Neural-network predictions for known or invented materials (not simulated directly):

At the ML-DFT (r2SCAN) level, Ta3Nb4Fe2Ir (#229) shows a Young's modulus of 192 GPa.
According to ML-DFT (r2SCAN), EuBe13 (#226) has a Young's modulus of 269 GPa.
At the ML-r2SCAN+rVV10 level, Rb2CdSiTe4 (#70) shows a Young's modulus of 17.3 GPa.
At the ML-r2SCAN+U level, Sr4La2ZrTiCo2O13 (#2) shows a Young's modulus of 167 GPa.
According to ML-r2SCAN+rVV10, C14H13AgF6O5P (#2) has a Young's modulus of 14.8 GPa.
According to ML-r2SCAN+rVV10, ZnBeSe2 (#92) has a Young's modulus of 90 GPa.
At the ML-DFT (r2SCAN) level, RhSc3(BO3)4 (R-3) shows a Young's modulus of 232 GPa.
According to ML-r2SCAN+U+rVV10, MgTiBi(PO4)3 (#161) has a Young's modulus of 127 GPa.
According to ML-DFT (r2SCAN), NbZn2P3O12 (#146) has a Young's modulus of 101 GPa.
At the ML-DFT (r2SCAN) level, Ba3O2Br2 (#12) shows a Young's modulus of 30.5 GPa.
According to ML-DFT (r2SCAN), RaCu2Ge2O7 (#62) has a Young's modulus of 92 GPa.
At the ML-DFT (r2SCAN) level, Ti3Pt4 (#139) shows a Young's modulus of 191 GPa.